Neither calculated nor measured, every value below is a machine-learned model's estimate of what the named method would find. Some random noise has been added.

Q: What is the ML-predicted HSE06 association energy (neutral pair from neutral constituents, energy cost of separating the pair) for a vacancy of La next to Cu on La's site in rhombohedral LaAlO3 (R-3c)? A: 0.2 eV.
In the case of a pair made of a Br-for-O substitution and a Mg-for-Hf substitution in o-HfO$_2$ (Pca2$_1$, orthorhombic), the binding energy E$_b$ (> 0 is attractive) for neutral defects from ML-predicted HSE06 is about 5.6 eV.
The ML-predicted HSE06 functional places the binding energy E_b (energy cost of separating the pair) for neutral pair from neutral constituents for the N_O–Br_O complex in alpha-quartz silicon dioxide at about 4.9 eV.
For the Eb (neutral pair from neutral constituents, positive means attraction) of the Cu interstitial complexed with the Mn interstitial in ceria (cerium dioxide) (Fm-3m, No. 225), ML-predicted HSE06 yields 0.9 eV.
The ML-predicted HSE06 number for the pair binding energy (isolated defects minus complex) for neutral pair from neutral constituents of interstitial H paired with a C atom occupying an O lattice site in cubic Y2O3 is about 4.9 eV.
Within ML-predicted HSE06, the binding energy (positive if they attract) (between neutral defects) for a P-on-Hf substitution complexed with a Br-on-O substitution in monoclinic HfO2 comes to 1.5 eV.
For interstitial F next to interstitial Mo in tetragonal SrTiO3 (I4/mcm), we find the ML-predicted HSE06 binding energy (positive if they attract) (between neutral defects) to be 3.55 eV.
For a single chlorine adatom paired with substitutional germanium on the Te site at nearest-neighbour distance in monolayer MoTe2, the pair dissociation energy (energy needed to split the neutral pair into isolated neutral defects) expected from ML-predicted HSE06 is 2.4 eV.
The ML-predicted HSE06 result for the binding energy of the complex for neutral defects (> 0 is attractive) of Fe on Sn's site next to interstitial H in rutile SnO2 (P42/mnm) is 2.4 eV.
The association energy (isolated defects minus complex) for neutral pair from neutral constituents obtained with ML-predicted HSE06 for P_O–Ca_Si in sinoite (Si2N2O) is 1.84 eV.
ML-predicted HSE06 predicts the association energy (energy released on pairing, with all species neutral) for antimony substituting for Mo and an added nickel atom on top of the layer side by side in monolayer MoTe2 to be 1.82 eV.
